According to ML-r²SCAN, a (121)-oriented BaUSiO6 surface in #84 (from the bulk band edges) has an ionization potential of 6.98 eV.
At the ML-r²SCAN+rVV10 level, a (100)-oriented Sr5In4Te4Se7 surface in #197 (from the bulk band edges) shows an ionization potential of 5.32 eV.
At the ML-r²SCAN level, a (01-1)-oriented Ga5Cr(BO3)6 surface in #2 (from the bulk band edges) shows an ionization potential of 7.54 eV.
At the ML-r²SCAN+rVV10 level, a (001)-oriented RuC3O3Br2 surface in #12 (from the bulk band edges) shows an ionization potential of 6.56 eV.
According to ML-HSE06, a (211)-oriented CdSiP2 chalcopyrite surface (from the bulk band edges) has an ionization potential of 5.83 eV.
At the ML-r²SCAN level, a (102)-oriented Na2BeSiSe4 surface in #5 (from the bulk band edges) shows an ionization potential of 5.56 eV.
According to ML-HSE06, a (211)-oriented Be2ZnN2 surface in #139 (from the bulk band edges) has an ionization potential of 5.42 eV.
According to ML-HSE06, a (01-12)-oriented SrCo2(AsO4)2 surface in #148 (from the bulk band edges) has an ionization potential of 7.10 eV.
At the ML-r²SCAN level, a (100)-oriented SrMgSi surface in #62 (from the bulk band edges) shows an ionization potential of 1.81 eV.
According to ML-r²SCAN, a (001)-oriented ZnIn2TiO6 surface in #59 (from the bulk band edges) has an ionization potential of 6.75 eV.
According to ML-r²SCAN, a (010)-oriented Ba3ScO4F surface in #62 (from the bulk band edges) has an ionization potential of 3.35 eV.
At the ML-r²SCAN level, a (001)-oriented Ca2V2O7 surface in #2 (from the bulk band edges) shows an ionization potential of 7.25 eV.
According to ML-HSE06, a (0001)-oriented AcMnSbO6 surface in #149 (from the bulk band edges) has an ionization potential of 5.30 eV.
At the ML-HSE06 level, the (101) surface of Sr2SeO4 in I4/mmm (from the bulk band edges) shows an ionization potential of 4.29 eV.
According to ML-r²SCAN+rVV10, a (120)-oriented CsPS6 surface in #29 (from the bulk band edges) has an ionization potential of 5.62 eV.
According to ML-r²SCAN, a (21-30)-oriented GaV3O9 surface in #176 (from the bulk band edges) has an ionization potential of 9.68 eV.